Machine-learning estimates, not calculations

1. cubic gallium phosphide, sulfur-oxygen pair (S(P)–O(i)): ML-predicted HSE binding energy (positive if they attract) (Fermi level at the valence band's top) 0.16 eV
2. monoclinic hafnium oxide, cadmium-nickel pair (Cd(Hf)–Ni(i)): estimated HSE binding energy (positive if they attract) (Cd_Hf(-2) + Ni_i(0) → Cd_Hf–Ni_i(-2)) 0.64 eV
3. hexagonal lanthanum oxide (P-3m1, #164), strontium-chromium pair (Sr(La)–Cr(i)): surrogate HSE binding energy (positive if they attract) (Sr_La(-1) + Cr_i(+1) → Sr_La–Cr_i(0)) 0.38 eV
4. rhombohedral lanthanum aluminate (R-3c, #167), manganese-hydrogen pair (Mn(Al)–H(i)): ML-predicted HSE binding energy (positive if they attract) (Fermi level at mid-gap) 0.53 eV
5. 3C-silicon carbide, potassium-nitrogen pair (K(i)–N(i)): estimated HSE binding energy (positive if they attract) (K_i(+1) + N_i(-1) → K_i–N_i(0)) 1.36 eV
6. wurtzite gallium nitride, copper-nitrogen pair (Cu(i)–N(i)): surrogate HSE binding energy (positive if they attract) (Fermi level at the valence band's top) -1.03 eV
7. rutile titanium dioxide (P42/mnm, #136), chlorine-iron pair (Cl(i)–Fe(i)): surrogate HSE binding energy (positive if they attract) (Fermi level at the host's own trapped hole's level) 0.15 eV
8. h-boron nitride (P63/mmc, #194), chlorine-rhenium pair (Cl(N)–Re(B)): ML-estimated HSE binding energy (positive if they attract) (Cl_N(+2) + Re_B(0) → Cl_N–Re_B(+2)) 1.39 eV
9. wurtzite zinc oxide, gallium-potassium pair (Ga(O)–K(i)): ML-predicted HSE binding energy (positive if they attract) (between neutral defects) 2.3 eV
10. molybdenite (molybdenum disulfide) (P63/mmc, #194), scandium-titanium pair (Sc(Mo)–Ti(Mo)): ML-estimated HSE binding energy (positive if they attract) (Fermi level at the valence band's top) 0.22 eV
11. theta-alumina, iron-yttrium pair (Fe(Al)–Y(Al)): surrogate HSE binding energy (positive if they attract) (Fermi level at mid-gap) 0.11 eV
12. alpha-quartz SiO2 (P3221), interstitial Cu next to interstitial H: ML-estimated HSE binding energy (positive if they attract) (Cu_i(+2) + H_i(+1) → Cu_i–H_i(+3)) -1.79 eV
13. zinc-blende Si0.5Ge0.5 (F-43m, #216), phosphorus-tin pair (P(Si)–Sn(Si)), ordered alloy phase: surrogate HSE binding energy (positive if they attract) (Fermi level at the valence band's top) 0.03 eV
14. monoclinic zirconia (P21/c, #14), beryllium-manganese pair (Be(i)–Mn(i)): ML-predicted HSE binding energy (positive if they attract) (between neutral defects) 0.54 eV
15. zinc-blende AlAs (F-43m), C on Al's site next to interstitial Cr: ML-predicted HSE binding energy (positive if they attract) (C_Al(0) + Cr_i(0) → C_Al–Cr_i(0)) 1.35 eV
16. monoclinic ordered Hf0.5Zr0.5O2 (Pc, #7), beryllium-tungsten pair (Be(Zr)–W(Hf)), ordered alloy phase: ML-estimated HSE binding energy (positive if they attract) (Be_Zr(+1) + W_Hf(+2) → Be_Zr–W_Hf(+3)) 0.33 eV
17. α-germanium, gallium-tellurium pair (Ga(Ge)–Te(Ge)): ML-estimated HSE binding energy (positive if they attract) (Fermi level at the conduction band's bottom) 0.83 eV
18. wurtzite aluminum nitride, arsenic-carbon pair (As(N)–C(N)): ML-HSE binding energy (positive if they attract) (As_N(0) + C_N(-1) → As_N–C_N(-1)) 0.11 eV
19. diamond cubic silicon, fluorine-chromium pair (F(Si)–Cr(i)): surrogate HSE binding energy (positive if they attract) (Fermi level at the conduction band's bottom) 2.03 eV
20. periclase (magnesium oxide), beryllium-lithium pair (Be(i)–Li(i)): ML-predicted HSE binding energy (positive if they attract) (Be_i(0) + Li_i(+1) → Be_i–Li_i(+1)) 0.39 eV
21. beta-Ga2O3 (C2/m), Sb on Ga's site next to interstitial H: ML-HSE binding energy (positive if they attract) (Sb_Ga(0) + H_i(+1) → Sb_Ga–H_i(+1)) 0.3 eV
22. cubic calcium fluoride (CaF2) (Fm-3m, #225), indium-yttrium pair (In(Ca)–Y(Ca)): estimated HSE binding energy (positive if they attract) (In_Ca(+1) + Y_Ca(+1) → In_Ca–Y_Ca(+2)) -0.29 eV
23. alpha-SnO (P4/nmm), Fe on Sn's site next to P on O's site: estimated HSE binding energy (positive if they attract) (Fermi level at the valence band's top) 0.75 eV
24. bixbyite indium oxide (Ia-3, #206), iron-hydrogen pair (Fe(In)–H(i)): estimated HSE binding energy (positive if they attract) (Fe_In(0) + H_i(+1) → Fe_In–H_i(+1)) 0.13 eV
25. monoclinic IGZO (InGaZnO4) (P2/m, #10), calcium-cadmium pair (Ca(Ga)–Cd(Zn)), ordered alloy phase: estimated HSE binding energy (positive if they attract) (Ca_Ga(0) + Cd_Zn(0) → Ca_Ga–Cd_Zn(0)) 0.13 eV
26. tetragonal germanium dioxide, magnesium-nitrogen pair (Mg(Ge)–N(O)): ML-HSE binding energy (positive if they attract) (Mg_Ge(0) + N_O(+3) → Mg_Ge–N_O(+3)) 3.69 eV